Within ML-r²SCAN, SnWO4 in P21/m is found to have a DOS-weighted average phonon frequency ω_av of 347 1/cm.
Within ML-r²SCAN+rVV10, intermetallic PdAl₅Cu₈ in P4̄2m, #111 is found to have a largest phonon band gap of 22 1/cm.